Machine-learning estimates, not calculations

| Compound | Space group | Case | Functional | Result |
|---|---|---|---|---|
| low quartz (SiO2) | - | pair made of a Sb dopant on a Si site and a Te dopant on an O site | ML-HSE06 | binding energy (positive if they attract) (Fermi level at the valence band's top) -0.76 eV |
| polar orthorhombic HfO2 | Pca2_1 | pair made of an Al dopant on a Hf site and a Te dopant on an O site | ML-predicted HSE06 | binding energy (positive if they attract) (Al_Hf(-1) + Te_O(0) → Al_Hf–Te_O(-1)) 1.33 eV |
| cubic diamond (C) | - | pair made of Cr at an interstitial site and Li at an interstitial site | surrogate HSE06 | binding energy (positive if they attract) (between neutral defects) 3.25 eV |
| AlAs | - | pair made of a K dopant on an Al site and O at an interstitial site | estimated HSE06 | binding energy (positive if they attract) (Fermi level at mid-gap) 0.44 eV |
| beta-Si3N4 | - | pair made of a B dopant on a Si site and a Sr dopant on a Si site | ML-estimated HSE06 | binding energy (positive if they attract) (between neutral defects) 1.73 eV |
| Si | - | pair made of a substitutional P dopant and C at an interstitial site | ML-estimated HSE06 | binding energy (positive if they attract) (P_Si(+1) + C_i(-1) + e⁻ → P_Si–C_i(-1)) 1.11 eV |
| ZnO | - | pair made of a Mg dopant on a Zn site and a Ta dopant on a Zn site | ML-predicted HSE06 | binding energy (positive if they attract) (Mg_Zn(0) + Ta_Zn(+1) → Mg_Zn–Ta_Zn(+1)) 0.01 eV |
| 3C-SiC | - | pair made of a Ni dopant on a C site and a C-site vacancy | ML-predicted HSE06 | binding energy (positive if they attract) (Fermi level at mid-gap) 1.89 eV |
| GaN | - | pair made of Cr at an interstitial site and interstitial N | ML-estimated HSE06 | binding energy (positive if they attract) (Cr_i(+2) + N_i(+1) → Cr_i–N_i(+3)) 0.26 eV |
| AlN | - | pair made of a Mn dopant on an Al site and Cl at an interstitial site | ML-predicted HSE06 | binding energy (positive if they attract) (Mn_Al(-1) + Cl_i(-1) → Mn_Al–Cl_i(-2)) 0.14 eV |
| CuAu-I ordered InGaAs2 | P-4m2 | Li on In's site next to Sn on Ga's site, an ordered alloy | ML-predicted HSE06 | binding energy (positive if they attract) (Li_In(-2) + Sn_Ga(+1) → Li_In–Sn_Ga(-1)) 0.56 eV |
| alpha-Al2O3 | R-3c | pair made of a Li dopant on an Al site and an Al-site vacancy | estimated HSE06 | binding energy (positive if they attract) (Li_Al(0) + v_Al(+1) → Li_Al–v_Al(+1)) 1.42 eV |
| ordered Hf0.5Zr0.5O2 | Pc | pair made of a Si dopant on a Hf site and F at an interstitial site, chemically ordered alloy | surrogate HSE06 | binding energy (positive if they attract) (between neutral defects) 0.82 eV |
| monoclinic ZrO2 | P2_1/c | pair made of a Nb dopant on a Zr site and a Nb dopant on a Zr site | ML-predicted HSE06 | binding energy (positive if they attract) (Nb_Zr(-1) + Nb_Zr(-1) → Nb_Zr–Nb_Zr(-2)) -0.1 eV |
| beta-Ga2O3 | C2/m | F on O's site next to Mo on Ga's site | estimated HSE06 | binding energy (positive if they attract) (Fermi level at mid-gap) -0.49 eV |
| zinc-blende GaAs | F-43m | interstitial C next to interstitial F | ML-predicted HSE06 | binding energy (positive if they attract) (C_i(+1) + F_i(-1) → C_i–F_i(0)) 1.07 eV |
| rutile SnO2 | P42/mnm | Ca on Sn's site next to Ge on Sn's site | surrogate HSE06 | binding energy (positive if they attract) (Fermi level at the conduction band's bottom) 0.18 eV |
| 2H-WS2 | P63/mmc | K on W's site next to interstitial Be | ML-estimated HSE06 | binding energy (positive if they attract) (K_W(-2) + Be_i(+1) → K_W–Be_i(-1)) 2.72 eV |
| InGaZnO4 | P2/m | pair made of a Si dopant on an In site and a Ta dopant on an In site, chemically ordered alloy | ML-estimated HSE06 | binding energy (positive if they attract) (Fermi level at the valence band's top) -0.2 eV |
| bixbyite Y2O3 | - | pair made of a K dopant on an Y site and a Mn dopant on an Y site | estimated HSE06 | binding energy (positive if they attract) (K_Y(-1) + Mn_Y(+1) → K_Y–Mn_Y(0)) 1.24 eV |
| zinc-blende ZnS | F-43m | In on Zn's site next to interstitial Zn | ML-predicted HSE06 | binding energy (positive if they attract) (between neutral defects) 0.46 eV |
| sinoite (Si2N2O) | - | pair made of Co at an interstitial site and Mn at an interstitial site | estimated HSE06 | binding energy (positive if they attract) (Co_i(0) + Mn_i(0) → Co_i–Mn_i(0)) 1.08 eV |
| 2H-WSe2 | - | pair made of a Ta dopant on a W site and Cr at an interstitial site | ML-estimated HSE06 | binding energy (positive if they attract) (Ta_W(-1) + Cr_i(+2) → Ta_W–Cr_i(+1)) 1 eV |
| zinc-blende GaSb | F-43m | Cl on Sb's site next to Zn on Ga's site | estimated HSE06 | binding energy (positive if they attract) (Cl_Sb(+2) + Zn_Ga(-1) → Cl_Sb–Zn_Ga(+1)) 0.84 eV |
| c-BN | - | pair made of a F dopant on a N site and an O dopant on a N site | ML-predicted HSE06 | binding energy (positive if they attract) (F_N(+2) + O_N(+1) → F_N–O_N(+3)) -1.54 eV |
| cubic BAs | F-43m | pair made of a Se dopant on an As site and a Si dopant on an As site | ML-HSE06 | binding energy (positive if they attract) (Fermi level at mid-gap) 0.43 eV |